Estimated by a model fitted to DFT

| Crystal | Theory | Remark | Result |
|---|---|---|---|
| P3221 SiO2(10-10) on R-3m GaGeTe(0001) | ML-estimated r2SCAN+rVV10 | - | work of interfacial separation 0.4 J/m2 |
| GaSb (100) (F4̄3m)/ZnTe (100) (F4̄3m) | ML-estimated r2SCAN+rVV10 | - | work of interfacial separation 1.5 J/m2 |
| MoS₂ (0001) (P6₃/mmc)/AgTcO₄ (001) (I4₁/a) | ML-estimated r2SCAN+rVV10 | - | work of interfacial separation 0.3 J/m2 |
| ZrN (100) (Fm3̄m)/BeO₂H₂ (001) (P2₁2₁2₁) | ML-estimated r2SCAN+rVV10 | this method failed a lab check: work of separation | work of interfacial separation 1.1 J/m2 |
| ZnO (112̄0) (wurtzite type)–K (110) interface | ML-estimated r2SCAN+rVV10 | this method failed a lab check: a work of adhesion's change between two substrates | work of separation (WoS) 0.8 J/m2 |
| YGe (001) (Cmcm)/La₄O₄Se₃ (100) (Amm2) | ML-estimated r2SCAN+rVV10 | this method failed a lab check: work of separation | work of interfacial separation 1.2 J/m2 |
| I4/mcm V5Si3(101) on P2/c InTaO4(010) | ML-estimated r2SCAN+rVV10 | this method failed a lab check: work of separation | work of interfacial separation 2.6 J/m2 |
| IrGe (001) (Pnma)/TiO₂ (101) (P4₂/mnm) | ML-estimated r2SCAN+rVV10 | this method failed a lab check: work of separation | work of interfacial separation 1 J/m2 |
| Cu₂GeTe₃ (010) (Imm2)/YNi₂ (110) (Fd3̄m) | ML-estimated r2SCAN+rVV10 | - | work of interfacial separation 2.5 J/m2 |
| P6222 NbGe2(10-10) on Fm-3m Rh2P(110) | ML-estimated r2SCAN+rVV10 | - | work of interfacial separation 3 J/m2 |
| DyCl₃ (010) (Cmcm)/Ag₅SbS₄ (110) (Cmc2₁) | ML-estimated r2SCAN+rVV10 | - | work of interfacial separation 0.2 J/m2 |
| HfO₂ (100) (P4₂/nmc)/ScNiSb (110) (F4̄3m) | ML-estimated r2SCAN+rVV10 | - | work of interfacial separation 1.6 J/m2 |
| YbHg (111) (Pm3̄m)/V₂C (010) (Pbcn) | ML-estimated r2SCAN+rVV10 | - | work of interfacial separation 2.5 J/m2 |
| Pm-3m Sc3InN(110) on F-43m ZnTe(110) | ML-estimated r2SCAN+rVV10 | this method failed a lab check: work of separation | work of interfacial separation 1.8 J/m2 |
| CaZrO₃ (001) (Pnma)/YNiBi (110) (F4̄3m) | ML-estimated r2SCAN+rVV10 | - | work of interfacial separation 1.1 J/m2 |
| ScN (001) (rock salt type)–CuAu (101) interface | ML-estimated r2SCAN+rVV10 | this method failed its lab check | work of separation (WoS) 1.3 J/m2 |
| R-3c Zr3O(11-23) on R-3m HgIn(10-14) | ML-estimated r2SCAN+rVV10 | - | work of interfacial separation 2.4 J/m2 |
| PtS (110) (P4₂/mmc)/RbCaF₃ (100) (Pm3̄m) | ML-estimated r2SCAN+rVV10 | - | work of interfacial separation 0.5 J/m2 |
| AuSn (101̄0) (P6₃/mmc)/CrN (100) (Fm3̄m) | ML-estimated r2SCAN+rVV10 | this method failed a lab check: work of separation | work of interfacial separation 1.1 J/m2 |
| Ir₂Si (100) (Pnma)/NbTe₂ (201̄) (C2/m) | ML-estimated r2SCAN+rVV10 | - | work of interfacial separation 1.8 J/m2 |
| Pm-3m ThRh3(100) on I4/mmm Ca4P2O(001) | ML-estimated r2SCAN+rVV10 | this method failed a lab check: work of separation | work of interfacial separation 2.6 J/m2 |
| CrO₂ (101) (P4₂/mnm)/CoSn₂ (100) (I4/mcm) | ML-estimated r2SCAN+rVV10 | - | work of interfacial separation 1.5 J/m2 |
| TiSi (210) (FeB type)–La (001) interface | ML-estimated r2SCAN+rVV10 | this method has passed no lab check, and failed one on pairs that react | work of separation (WoS) 2.1 J/m2 |
| P4/mmm PdHg(111) on Fm-3m CoSi2(111) | ML-estimated r2SCAN+rVV10 | - | work of interfacial separation 2.6 J/m2 |